A fitted model's guesses for known or invented materials (not simulated directly)

We ran ML-r2SCAN with HSE06's shift on melt-quenched amorphous arsenic-selenium-sulfur (42 at.% As, 36 at.% Se and 22 at.% S) (remark: a learned potential made the glass; this method failed a lab check) and found that its estimated Tauc gap is 1.69 eV.
We ran ML-DD-RSH-CAM on a Zn_Te center in monoclinic ZnBe2Te3 in Cc (remark: further charges may be stable) and found that its transition level above valence band (+1/0) is 1.25 eV.